Machine-learning estimates, not calculations

Pm-3m FeCo(110) with a Pm-3m CoGa(110) overlayer was studied in ML-r2SCAN+rVV10, where its work of separation equals 4.47 J/m².
Within ML-r2SCAN+rVV10, the Ta(110)/SnO<sub>2</sub>(110) interface (remark: this method failed a lab check: a work of adhesion's change between two substrates) is found to have a work of separation of 3.25 J/m².
the Zn(0001)/Mo-ended Mo<sub>3</sub>Si(110) interface was studied in ML-r2SCAN+rVV10 (remark: this method has passed no lab check, and failed one on pairs that react), where its work of separation equals 3.77 J/m².
Fm-3m PbSe(111) with a P-6m2 GaSe(0001) overlayer was studied in ML-r2SCAN+rVV10, where its work of separation equals 0.2 J/m².
Within ML-r2SCAN+rVV10, Fd-3m YPt<sub>2</sub>(111) with a Pm-3m HoHg(111) overlayer is found to have a work of separation of 3.75 J/m².
Within ML-r2SCAN+rVV10, C2 Ni5Ge3(100) on P6/mmm HfB2(10-11) is found to have a work of separation of 4.34 J/m².
P2<sub>1</sub>/c BaO<sub>2</sub>H<sub>2</sub>(001) with a P6<sub>3</sub>/mmc La(0001) overlayer was studied in ML-r2SCAN+rVV10 (remark: this method failed a lab check: work of separation), where its work of separation equals 1.04 J/m².
Pnma Sr<sub>2</sub>Si(100) with a P4/mmm FePt(101) overlayer was studied in ML-r2SCAN+rVV10 (remark: this method failed a lab check: work of separation), where its work of separation equals 1.29 J/m².
Cmcm HfSi2(010) on P63/mcm Ti5Si3(10-10) was studied in ML-r2SCAN+rVV10, where its work of separation equals 4.5 J/m².
Within ML-r2SCAN+rVV10, the Re(0001)/Co-ended CoSi(111) interface (remark: this method has passed no lab check, and failed one on pairs that react) is found to have a work of separation of 4.2 J/m².
P-6m2 LiPd(10-10) with an I4/mcm CoSn<sub>2</sub>(101) overlayer was studied in ML-r2SCAN+rVV10, where its work of separation equals 2.44 J/m².
Within ML-r2SCAN+rVV10, R3m InSe(0001) with a Pnma PdSi(101) overlayer (remark: this method failed a lab check: work of separation) is found to have a work of separation of 0.58 J/m².
Within ML-r2SCAN+rVV10, P4/nmm CaHCl(001) with a R-3m Bi(0001) overlayer (remark: this method failed a lab check: work of separation) is found to have a work of separation of 0.24 J/m².
I4/mmm Pt2Si(112) on Fd-3m Ge(100) was studied in ML-r2SCAN+rVV10 (remark: this method failed a lab check: work of separation), where its work of separation equals 2.49 J/m².
F-43m GaN(111)A with a P6<sub>3</sub>/mmc Hf(10-11) overlayer was studied in ML-r2SCAN+rVV10 (remark: this method failed a lab check: work of separation), where its work of separation equals 5.06 J/m².
F-43m LiZnN(100) with an Im-3m Ta(110) overlayer was studied in ML-r2SCAN+rVV10 (remark: this method failed a lab check: work of separation), where its work of separation equals 2.46 J/m².
Pm-3m HoTl(111) on Pm-3m YZn(110) was studied in ML-r2SCAN+rVV10, where its work of separation equals 2.04 J/m².
F-43m YPtSb(110) with an Ibam Ba<sub>2</sub>ZnAs<sub>2</sub>(010) overlayer was studied in ML-r2SCAN+rVV10, where its work of separation equals 0.84 J/m².
the Cu(001)/Ta-ended Ta<sub>2</sub>B(001) interface was studied in ML-r2SCAN+rVV10 (remark: this method has passed no lab check, and failed one on pairs that react), where its work of separation equals 4.26 J/m².
Pm-3m HfIr<sub>3</sub>(100) with a Fd-3m LaRh<sub>2</sub>(110) overlayer was studied in ML-r2SCAN+rVV10, where its work of separation equals 4.21 J/m².
Within ML-r2SCAN+rVV10, P4<sub>2</sub>/mnm ZnF<sub>2</sub>(101) with a P4<sub>2</sub>/mnm IrO<sub>2</sub>(110) overlayer (remark: this method failed a lab check: work of separation) is found to have a work of separation of 1.68 J/m².
Within ML-r2SCAN+rVV10, I-42d MgSiAs<sub>2</sub>(100) with a Fd-3m MgRh<sub>2</sub>O<sub>4</sub>(111) overlayer is found to have a work of separation of 2.89 J/m².
Within ML-r2SCAN+rVV10, P6<sub>3</sub>/mmc AuSn(10-11) with a Fm-3m NbN(100) overlayer is found to have a work of separation of 1.56 J/m².
Within ML-r2SCAN+rVV10, Fm-3m LaMg<sub>3</sub>(111) with a C2/m TaSb<sub>2</sub>(10-1) overlayer is found to have a work of separation of 2.2 J/m².